P21/m PbTi3O7(101) on Pm-3m HfIr3(110) by ML-r2SCAN+rVV10 (remark: this method failed a lab check) → work of separation per unit area 2.21 J m-2
tetragonal CoPt(001) grown on orthorhombic YF$_{3}$(010) by ML-r2SCAN+rVV10 (remark: this method failed a lab check) → work of separation per unit area 0.61 J m-2
I4/mmm CaO2(001) on I4/mmm Sr4As2O(001) by ML-r2SCAN+rVV10 (remark: this method failed a lab check) → work of separation per unit area 0.90 J m-2
tetragonal RuO$_{2}$(100) grown on tetragonal ThCl$_{4}$(001), fit 2 by ML-r2SCAN+rVV10 (remark: this method failed a lab check) → work of separation per unit area 0.60 J m-2